Approximate values from a learned model for real and hypothetical materials (not first-principles results):

[ML-r2SCAN] Mo4PC2F [P-6m2]: shear modulus = 120 GPa
[ML-r2SCAN] Mg3Zn2Si2 [Immm]: shear modulus = 27 GPa
[ML-r2SCAN] Tm3Zr3NiTe2 [P-62m]: shear modulus = 51 GPa
[ML-r2SCAN] ErCr2Ag3 [P6/mmm]: shear modulus = 41 GPa
[ML-r2SCAN+rVV10] CaNi2 [C2/m]: shear modulus = 40 GPa
[ML-r2SCAN] Gd2GaCs3N3 [C2/m]: shear modulus = 10 GPa
[ML-r2SCAN+rVV10] Pt2Co2Ir [C2/m]: shear modulus = 110 GPa
[ML-r2SCAN] Li2Pt3Cu [Pnma]: shear modulus = 55 GPa
[ML-r2SCAN] MnMgAuN [Cmcm]: shear modulus = 61 GPa
[ML-r2SCAN] Au2GaAl [P21/c]: shear modulus = 32 GPa
[ML-r2SCAN] MgY11B24 [R-3m]: shear modulus = 144 GPa
[ML-r2SCAN+rVV10] YPaTe4 [R-3m]: shear modulus = 17 GPa
[ML-r2SCAN] PdPbO4 [P2/m]: shear modulus = 57 GPa
[ML-r2SCAN] TiMoAs2 [Pmc21]: shear modulus = 89 GPa
[ML-r2SCAN] Sc5Ag4Si6 [Immm]: shear modulus = 61 GPa
[ML-r2SCAN+U] Rb2TlCo3O6 [Cmme]: shear modulus = 21 GPa